These calculated values have been blurred a little, so none is exact

GaN, magnesium–magnesium complex (MgGa–MgGa); approximate HSE06; binding energy (positive if they attract) (between neutral defects) 0.04 eV
ZnO, sodium–indium complex (NaZn–InZn); approximate HSE06 (remark: a level of Na_Zn may be missing); binding energy (positive if they attract) (between neutral defects) 3.36 eV
β-Si3N4, Au_i migration, charge state -1; approximate r2SCAN; migration barrier (along [0 0 1]) 0.37 eV
cubic Sc2O3 in Ia-3, vacancy of O next to a vacancy of O; approximate HSE06; transition level above valence band (+2/+1) 3.77 eV
m-HfO2, lutetium–carbon complex (LuHf–CO); approximate HSE06; binding energy (positive if they attract) (C_O(-2) + Lu_Hf(-1) → C_O–Lu_Hf(-3)) -0.95 eV
AlN, vacancy–carbon complex (VN–CN); approximate HSE06; transition level above valence band (-1/-2) 5.62 eV
monoclinic ZrO2 in P2_1/c, titanium–strontium complex (TiZr–SrZr); approximate HSE06 (remark: the host may rearrange around Sr_Zr–Ti_Zr(0); the host may rearrange around Sr_Zr(+2); the host may rearrange around Ti_Zr(+2)); binding energy (positive if they attract) (Fermi level at the host's own trapped hole's level) -0.04 eV
monoclinic Ga2O3, oxygen–aluminum complex (O_i–Al_Ga); approximate HSE06; binding energy (positive if they attract) (Al_Ga(0) + O_i(+1) → Al_Ga–O_i(+1)) 0.22 eV
h-BN, hydrogen–vacancy complex (H_i–Va_B); approximate HSE06 (remark: v_B can rearrange into a lower defect); binding energy (positive if they attract) (v_B(-1) + H_i(-1) → v_B–H_i(-2)) 4.07 eV
diamond-cubic C, Cl_i migration, charge state -1; approximate r2SCAN (remark: The program warned of excitonic_instability at the lowest form or on the highest hop, so an electronic state may not be the lowest; At the highest saddle the closed shell isn't the lowest electronic state; If the spin changes on the way, to 2 unpaired electrons, the barrier in r2SCAN could be as low as 2.56 eV; If the spin changes on the way, to 2 unpaired electrons, the barrier in HSE06 could be as low as 2.89 eV); migration barrier (in all three dimensions) 2.81 eV
sapphire (Al2O3), hafnium–fluorine complex (HfAl–FO); approximate HSE06; transition level above valence band (+2/+1) 6.04 eV
A-La2O3, silicon–nitrogen complex (SiLa–NO); approximate HSE06; binding energy (positive if they attract) (N_O(-1) + Si_La(+1) → N_O–Si_La(0)) 0.55 eV